Output of a DFT surrogate:

Task: estimate the ML-r²SCAN and r²SCAN+rVV10 result for C₁₅H₁₀ClNO (P-1).
Answer: highest polar longitudinal frequency 3253 cm-1

Task: estimate the ML-DFT-r2SCAN result for Na2LiAl2AsO7 (Cmc21).
Answer: highest polar longitudinal frequency 963 cm-1

Q: What does ML-r²SCAN+U and HSE06 give for Na₃Mn₅Ru₂W₆O₃₂ (P2/c)?
A: The highest polar longitudinal frequency is 948 cm-1.

Q: What does ML-r²SCAN+rVV10 and r²SCAN give for Sr₂CaMgTe₄ (P2/m)?
A: The highest polar longitudinal frequency is 222 cm-1.

Q: What does ML-DFT-r2SCAN give for TiAs₂S₆ (Fdd2)?
A: The highest polar longitudinal frequency is 460 cm-1.

Q: What does ML-r²SCAN and r²SCAN+rVV10 give for Ca₃Te₂PPbAu (P2₁/m)?
A: The highest polar longitudinal frequency is 301 cm-1.

Q: What does ML-DFT-r2SCAN give for Sr₂(OH)₂ICl (P3m1)?
A: The highest polar longitudinal frequency is 3768 cm-1.

Q: What does ML-DFT-r2SCAN give for yttrium orthosilicate (C2/c)?
A: The highest polar longitudinal frequency is 1046 cm-1.